monolayer MoS2 on TaC(100) by ML-r2SCAN+rVV10 → work of separation without relaxation 0.79 J/m^2
AuAl₂(111)/1L-SnS by ML-r2SCAN+rVV10 → work of separation without relaxation 1.16 J/m^2